compound & space group & case & method & remark & result \\
\hline
WSe2 (0001)/RbLaS2 (10-14) interface & - & - & ML-r²SCAN+rVV10 with HSE06 band edges & - & barrier height for holes going from WSe$_{2}$ to RbLaS$_{2}$ 0.32 eV \\
BAs(110) with a MoP$_{2}$(010) overlayer & - & - & ML-r²SCAN+rVV10 with HSE06 band edges & this method failed a lab check & Schottky barrier to the conduction band 1.27 eV \\
Be$_{3}$ZnP$_{8}$ (beryllium zinc phosphide) & P$\bar{4}$, No. 81 & beryllium vacancy diffusion, ion charge: 2, path: the easiest & ML-HSE06 on a learned potential's paths & - & migration barrier 2.26 eV \\
junction between Pb$_{0.5}$Ca$_{0.5}$SnO$_{3}$ and SrTiO$_{3}$ on a (001) LaScO$_{3}$ substrate & - & - & an ML model of a dielectric-dependent hybrid + spin-orbit coupling & this method failed a lab check & barrier height for electrons going from Ca$_{0.5}$Pb$_{0.5}$SnO$_{3}$ to SrTiO$_{3}$ -0.34 eV \\